# Surrogate-model predictions for possibly hypothetical materials

ML-DFT-r2SCAN run on Bi₄Ge₅RuO₁₈ (P1, triclinic) (remark: without LO-TO splitting) finished: highest Γ-point phonon frequency = 871 cm-1
ML-r2SCAN+U run on AgFe₂Mo₃O₁₂ (P1̄, triclinic) (remark: without LO-TO splitting) finished: highest Γ-point phonon frequency = 953 cm-1
ML-r2SCAN+rVV10 run on Al₃O₄ (Pmna, orthorhombic) (remark: without LO-TO splitting) finished: highest Γ-point phonon frequency = 873 cm-1
ML-DFT-r2SCAN run on FeBF4 (P21/c) (remark: without LO-TO splitting) finished: highest Γ-point phonon frequency = 1255 cm-1
ML-DFT-r2SCAN run on TaPd₃ (P6₃/mmc, hexagonal) (remark: without LO-TO splitting) finished: highest Γ-point phonon frequency = 210 cm-1
ML-r2SCAN+rVV10 run on LiCu3MgSi2S7 (Cc) (remark: without LO-TO splitting) finished: highest Γ-point phonon frequency = 564 cm-1
ML-r2SCANh run on BeTlSbTeMoS₄ (R3m, rhombohedral) (remark: without LO-TO splitting) finished: highest Γ-point phonon frequency = 570 cm-1
ML-DFT-r2SCAN run on Li₆Ca₃Ta₂O₁₁ (P3m1, trigonal) (remark: without LO-TO splitting) finished: highest Γ-point phonon frequency = 811 cm-1
ML-HSEsol run on HgZnSe2 (I-42d) (remark: without LO-TO splitting) finished: highest Γ-point phonon frequency = 219 cm-1
ML-DFT-r2SCAN run on Li₂BeSiO₄ (lithium beryllium silicate) (I4̄, tetragonal) (remark: without LO-TO splitting) finished: highest Γ-point phonon frequency = 943 cm-1
ML-DFT-r2SCAN run on CaGaSiAs3 (Cc) (remark: without LO-TO splitting) finished: highest Γ-point phonon frequency = 410 cm-1
ML-DFT-r2SCAN run on In₁₇Al₆O₃₃(BO₃) (R3m, rhombohedral) (remark: without LO-TO splitting) finished: highest Γ-point phonon frequency = 996 cm-1
ML-DFT-r2SCAN run on LiBeGaAs₂ (P4̄m2, tetragonal) (remark: without LO-TO splitting) finished: highest Γ-point phonon frequency = 504 cm-1
ML-DFT-r2SCAN run on HfSc6C2S5 (R-3) (remark: without LO-TO splitting) finished: highest Γ-point phonon frequency = 547 cm-1
ML-DFT-r2SCAN run on NiPt(YO₃)₂ (P1, triclinic) (remark: without LO-TO splitting) finished: highest Γ-point phonon frequency = 649 cm-1
ML-r2SCAN+U run on GaRhO₄ (P2₁/c, monoclinic) (remark: without LO-TO splitting) finished: highest Γ-point phonon frequency = 740 cm-1
ML-r2SCAN+rVV10 run on orthorhombic antiperovskite Ca₃GeO (Pnma, orthorhombic) (remark: without LO-TO splitting) finished: highest Γ-point phonon frequency = 430 cm-1
ML-DFT-r2SCAN run on CuScCr₂O₈·2H₂O (P1̄, triclinic) (remark: without LO-TO splitting) finished: highest Γ-point phonon frequency = 3538 cm-1
ML-r2SCANh run on Ba₆CaI₂F₁₂ (I4̄m2, tetragonal) (remark: without LO-TO splitting) finished: highest Γ-point phonon frequency = 357 cm-1
ML-r2SCAN+rVV10 run on K2Mn2CdGe9Se14 (P4mm) (remark: without LO-TO splitting) finished: highest Γ-point phonon frequency = 248 cm-1
ML-DFT-r2SCAN run on CeTi₄NbN₆ (R3m, rhombohedral) (remark: without LO-TO splitting) finished: highest Γ-point phonon frequency = 624 cm-1
ML-DFT-r2SCAN run on LiMgScF₆ (P321, trigonal) (remark: without LO-TO splitting) finished: highest Γ-point phonon frequency = 581 cm-1
ML-r2SCANh run on Al6WO12 (R-3) (remark: without LO-TO splitting) finished: highest Γ-point phonon frequency = 930 cm-1
ML-r2SCAN+rVV10 run on NbSb₃S₈ (R3̄m, rhombohedral) (remark: without LO-TO splitting) finished: highest Γ-point phonon frequency = 346 cm-1
ML-DFT-r2SCAN run on RbPbBiF6 (P21) (remark: without LO-TO splitting) finished: highest Γ-point phonon frequency = 429 cm-1
ML-DFT-r2SCAN run on Ti₃Si₂ (P4/mbm, tetragonal) (remark: without LO-TO splitting) finished: highest Γ-point phonon frequency = 471 cm-1
ML-r2SCAN+rVV10 run on HfCl₄ (hafnium tetrachloride) (Fmm2, orthorhombic) (remark: without LO-TO splitting) finished: highest Γ-point phonon frequency = 370 cm-1
ML-r2SCAN+rVV10 run on GaAu2SO (C2) (remark: without LO-TO splitting) finished: highest Γ-point phonon frequency = 625 cm-1
ML-r2SCANh run on Si2C (P43212) (remark: without LO-TO splitting) finished: highest Γ-point phonon frequency = 806 cm-1
ML-r2SCAN+rVV10 run on Ag2ZnSiTeSe3 (Cm) (remark: without LO-TO splitting) finished: highest Γ-point phonon frequency = 404 cm-1
ML-r2SCAN+rVV10 run on BaCu2GeSe2S2 (C2) (remark: without LO-TO splitting) finished: highest Γ-point phonon frequency = 374 cm-1
ML-r2SCAN+rVV10 run on Bi₂GeTe₄ (R3̄m, rhombohedral) (remark: without LO-TO splitting) finished: highest Γ-point phonon frequency = 155 cm-1